Machine-learning estimates, not calculations

formula & theory & ideal work of separation [J m⁻²] \\
\hline
film of Ir$_{2}$Si (001) (Pnma) on TbHg (100) (Pm$\bar{3}$m) & ML-r²SCAN+rVV10 & 4.05 \\